# Properties predicted by machine learning for known or invented materials (not calculations)

crystal & functional & remark & dens. [g/cm³] \\
\hline
non-crystalline Fe$_{59}$B$_{23}$Si$_{18}$ & ML-r2SCAN & a learned potential made the glass & 6.58 \\
amorphous Zr63Ca37 oxide & ML-r2SCAN+rVV10 & a learned potential made the glass & 4.58 \\
amorphous Hf78S12Zr10 oxide & ML-r2SCAN+rVV10 & a learned potential made the glass & 8.21 \\
a-Ge$_{23}$Zn$_{21}$In$_{56}$ & ML-r2SCAN+rVV10 & a learned potential made the glass & 6.51 \\
non-crystalline 61.3In$_{2}$O$_{3}$-22.6SnO$_{2}$-16.1WO$_{3}$ (mol%) & ML-r2SCAN+rVV10 & a learned potential made the glass & 6.91 \\
non-crystalline 84MgO-16BaO (mol%) & ML-r2SCAN+rVV10 & a learned potential made the glass & 3.60 \\
non-crystalline Si$_{0.74}$Al$_{0.09}$B$_{0.08}$Y$_{0.09}$O$_{0.494}$N$_{0.917}$ & ML-r2SCAN+rVV10 & a learned potential made the glass & 3.09 \\
non-crystalline Ge$_{26}$Sb$_{8}$Te$_{39}$Se$_{27}$ & ML-r2SCAN+rVV10 & a learned potential made the glass & 5.09 \\